# Learned estimates of DFT results for possibly hypothetical materials

When Ta and Te on each other's sites in Ta3Te4 in P63/m (charge: 0) is calculated with ML-r²SCAN+rVV10, the total energy change on exchanging the positions of two nearby atoms is 5.54 eV.
We ran ML-r²SCAN+U on AlLi2MoO4 in R-3m and found that its shear modulus is 89 GPa.
We ran ML-r²SCAN on the (20-1) face of CaMgO6Si2 in C2/c (from the bulk band edges) and found that its ionization energy is 7.08 eV.
When amorphous Zr49Hf31Mo20 oxide is calculated with ML-r²SCAN (remark: a learned potential made the glass), the static relative permittivity is 20.0.
When RbCr(SO4)2 in C2/m is calculated with ML-HSE, the estimated band gap is 4.83 eV.
When Ca3TeO6 in Pmc21 is calculated with ML-r²SCAN, the ε_s is 12.4.
We ran ML-r²SCAN+rVV10 on InP(110) on BeO(11-20) (remark: this method failed a lab check) and found that its work of separation per unit area is 0.31 J m-2.
We ran ML-r²SCAN with hybrid band edges on GaN covered by NbGaO4 (remark: a learned potential made the glass; this method failed a lab check) and found that its conduction band offset (barrier for electrons) is 1.18 eV.